Estimated by a model fitted to DFT

Crystal & Method & Remark & Result \\
\hline
WS2 (0001) deposited on AgScO2 (11-20) & ML-predicted r2SCAN+rVV10 & - & work per unit area to separate the interface into two free surfaces 0.4 J/m² \\
BeTe (110) deposited on LiO (10-12) & ML-predicted r2SCAN+rVV10 & - & work per unit area to separate the interface into two free surfaces 0.7 J/m² \\
P6/mmm HfB2(0001) on Pnma SrCaSi(001) & ML-predicted r2SCAN+rVV10 & this method failed a lab check: work of separation & work per unit area to separate the interface into two free surfaces 2.2 J/m² \\
TaSb2 (001) deposited on trigonal SiO2 (10-10) & ML-predicted r2SCAN+rVV10 & this method failed a lab check: work of separation & work per unit area to separate the interface into two free surfaces 3 J/m² \\
Pnma NiSi(011) on P21/m PbTi3O7(001) & ML-predicted r2SCAN+rVV10 & this method failed a lab check: work of separation & work per unit area to separate the interface into two free surfaces 1.4 J/m² \\
interface between Pb (001) and Hf-terminated SrHfO3 (101) & ML-predicted r2SCAN+rVV10 & this method failed a lab check: a work of adhesion's change between two substrates & reversible work per unit area to separate the interface into two free surfaces 0.7 J/m² \\
MoSe2 (0001) deposited on Sr2NBr (0001) & ML-predicted r2SCAN+rVV10 & - & work per unit area to separate the interface into two free surfaces 0.2 J/m² \\
P6/mmm SrPd5(10-10) on Fm-3m Rh(100) & ML-predicted r2SCAN+rVV10 & - & work per unit area to separate the interface into two free surfaces 3.6 J/m² \\
Ru5Si3 (010) deposited on V3Sn (100) & ML-predicted r2SCAN+rVV10 & - & work per unit area to separate the interface into two free surfaces 4.2 J/m² \\
HfSi2 (001) deposited on TbN (100) & ML-predicted r2SCAN+rVV10 & this method failed a lab check: work of separation & work per unit area to separate the interface into two free surfaces 2 J/m² \\
Fd-3m Si(110) on P63/mmc Na3Sb(0001) & ML-predicted r2SCAN+rVV10 & - & work per unit area to separate the interface into two free surfaces 0.7 J/m² \\
Ir (100) deposited on Zr5Al3C (10-10) & ML-predicted r2SCAN+rVV10 & - & work per unit area to separate the interface into two free surfaces 6.1 J/m² \\
Pmmn CuTe(001) on P-6m2 WN(10-10) & ML-predicted r2SCAN+rVV10 & - & work per unit area to separate the interface into two free surfaces 0.5 J/m² \\
ZrRu (110) deposited on PrCd (100) & ML-predicted r2SCAN+rVV10 & - & work per unit area to separate the interface into two free surfaces 2.7 J/m² \\
TiGa3 (101) deposited on B (11-20) & ML-predicted r2SCAN+rVV10 & this method failed a lab check: work of separation & work per unit area to separate the interface into two free surfaces 3 J/m² \\
YH2 (110) deposited on TaMoN (001) & ML-predicted r2SCAN+rVV10 & - & work per unit area to separate the interface into two free surfaces 1.7 J/m² \\